ML estimates.

We ran ML-r2SCAN+rVV10 on amorphous Ge36Sb10Te54 (remark: a learned potential made the glass) and found that its E_form is 0.1 eV/atom.

We ran ML-r2SCAN+rVV10 on amorphous Ti51Mg34Zr15 oxide (remark: a learned potential made the glass) and found that its E_form is -3.3 eV/atom.

We ran ML-r2SCAN+rVV10 on a-Ta0.76P0.24ON (remark: a learned potential made the glass) and found that its E_form is -2.0 eV/atom.

When a-P2O5–La2O3 (90 mol% P2O5, 10 mol% La2O3) is calculated with ML-r2SCAN+rVV10 (remark: a learned potential made the glass), the E_form is -2.4 eV/atom.

When amorphous B57Fe21Nb13Ta9 is calculated with ML-r2SCAN meta-GGA (remark: a learned potential made the glass), the E_form is -0.2 eV/atom.

When amorphous Ta73Mg21Al6 oxide is calculated with ML-r2SCAN+rVV10 (remark: a learned potential made the glass), the E_form is -3.0 eV/atom.

When amorphous Bi46Ir24Ti22Zr8 alloy (at.%) is calculated with ML-r2SCAN meta-GGA (remark: a learned potential made the glass), the E_form is -0.2 eV/atom.

We ran ML-r2SCAN meta-GGA on amorphous Co46W37Y17 (remark: a learned potential made the glass) and found that its E_form is 0.3 eV/atom.

When a-Al2O3–B2O3–TiO2 (64.2 mol% Al2O3, 19.3 mol% B2O3, 16.5 mol% TiO2) is calculated with ML-r2SCAN+rVV10 (remark: a learned potential made the glass), the E_form is -3.1 eV/atom.

When amorphous Si51Al32Ti17 oxide is calculated with ML-r2SCAN+rVV10 (remark: a learned potential made the glass), the E_form is -3.1 eV/atom.

We ran ML-r2SCAN+rVV10 on a-B2O3–ZnO–ZrO2–SiO2 (28.2 mol% B2O3, 43.6 mol% ZnO, 15.4 mol% ZrO2, 12.8 mol% SiO2) (remark: a learned potential made the glass) and found that its E_form is -2.5 eV/atom.

When a-SiO2–Al2O3–WO3 (47.3 mol% SiO2, 18.3 mol% Al2O3, 34.3 mol% WO3) is calculated with ML-r2SCAN+rVV10 (remark: a learned potential made the glass), the E_form is -2.7 eV/atom.